{"formula": "aluminum containing dissolved rhenium at 800 kelvin", "xc": "ML-DFT (r2SCAN)", "free energy of grain boundary segregation [eV]": -0.29}
{"formula": "cobalt containing dissolved phosphorus at 600 kelvin", "xc": "ML-DFT (r2SCAN)", "free energy of grain boundary segregation [eV]": -0.87}